Machine-learning estimates, not calculations

SrO (100)/LiH (100) junction by surrogate r2SCAN+rVV10 => work of separation 0.46 J/m2
NbC (100)/PbF4 (001) junction by surrogate r2SCAN+rVV10 (remark: this method failed a lab check: work of separation) => work of separation 2.33 J/m2
Zr3AlN (021)/Nd2O2Te (103) junction by surrogate r2SCAN+rVV10 (remark: this method failed a lab check: work of separation) => work of separation 1.6 J/m2
LaNi2 (110)/ZnTe (110) junction by surrogate r2SCAN+rVV10 (remark: this method failed a lab check: work of separation) => work of separation 1.8 J/m2
IrF3 (01-12)/LaBO3 (101) junction by surrogate r2SCAN+rVV10 => work of separation 1.62 J/m2
I41md TaP(101) on Pmmn Ag3Sn(100) by surrogate r2SCAN+rVV10 => work of separation 2.07 J/m2
LiZn (110)/CaTiO3 (100) junction by surrogate r2SCAN+rVV10 (remark: this method failed a lab check: work of separation) => work of separation 1.19 J/m2
Pnma TiB(101) on Fm-3m Au(100) by surrogate r2SCAN+rVV10 => work of separation 4.13 J/m2
trigonal GeO2 (01-11)/hexagonal CdSe (11-20) junction by surrogate r2SCAN+rVV10 => work of separation 0.77 J/m2
CrO2 (110)/Co2MnSi (111) junction by surrogate r2SCAN+rVV10 => work of separation 2.79 J/m2
ScGe (111)/IrSi (011) junction by surrogate r2SCAN+rVV10 => work of separation 2.47 J/m2
TiSi2 (010) [Fddd]/KErTe2 (10-14) junction by surrogate r2SCAN+rVV10 (remark: this method failed a lab check: work of separation) => work of separation 0.89 J/m2
Fm-3m YB12(110) on F-43m SiC(110) by surrogate r2SCAN+rVV10 (remark: this method failed a lab check: work of separation) => work of separation 4.48 J/m2
Nb5Si3 (100)/NbAs (001) junction by surrogate r2SCAN+rVV10 => work of separation 4.54 J/m2
YP (100)/Pt2Si (101) junction by surrogate r2SCAN+rVV10 => work of separation 1.9 J/m2
cubic TaN (100)/Zr2Si (211) junction by surrogate r2SCAN+rVV10 => work of separation 2.92 J/m2
Nb (110)/Pd4Se (100) junction by surrogate r2SCAN+rVV10 => work of separation 4.71 J/m2
YGe3 (021)/CaSnF6 (11-20) junction by surrogate r2SCAN+rVV10 (remark: this method failed a lab check: work of separation) => work of separation 0.75 J/m2
Sm (0001)/ZnGeP2 (101) junction by surrogate r2SCAN+rVV10 (remark: this method failed a lab check: work of separation) => work of separation 2.38 J/m2
Fddd Sc2S3(001) on Fm-3m K2O(111) by surrogate r2SCAN+rVV10 => work of separation 1.12 J/m2
cubic LaAlO3 (110)/ScTaO4 (010) junction by surrogate r2SCAN+rVV10 => work of separation 1.91 J/m2
P (010)/Ag2SO4 (011) junction by surrogate r2SCAN+rVV10 => work of separation 0.74 J/m2
Ag(001) on AlF3(10−10) (rhombohedral trifluoride structure) by surrogate r2SCAN+rVV10 (remark: this method failed a lab check: a work of adhesion's change between two substrates) => work of separation 0.25 J/m2
cubic CsPbBr3 (100)/FeP2 (101) junction by surrogate r2SCAN+rVV10 => work of separation 0.79 J/m2
Pt2Ge (11-21)/NiPS3 (001) junction by surrogate r2SCAN+rVV10 (remark: this method failed a lab check: work of separation) => work of separation 0.67 J/m2
TmTl (110)/Tc (10-10) junction by surrogate r2SCAN+rVV10 => work of separation 3.28 J/m2
P4/nmm PaAs2(001) on P42/mnm MgSb2O6(001) by surrogate r2SCAN+rVV10 (remark: this method failed a lab check: work of separation) => work of separation 3.12 J/m2
Fm-3m Au(111) on C2/m TaSb2(20-1) by surrogate r2SCAN+rVV10 => work of separation 1.6 J/m2
KBrO3 (11-20)/GeSe (001) junction by surrogate r2SCAN+rVV10 => work of separation 0.24 J/m2
P63/mcm Sc5Ge3(0001) on R-3m RbTmO2(0001) by surrogate r2SCAN+rVV10 (remark: this method failed a lab check: work of separation) => work of separation 0.43 J/m2
V2C (110)/SrTl (100) junction by surrogate r2SCAN+rVV10 => work of separation 2.77 J/m2
IrGe4 (0001)/PtSn2 (111) junction by surrogate r2SCAN+rVV10 => work of separation 1.62 J/m2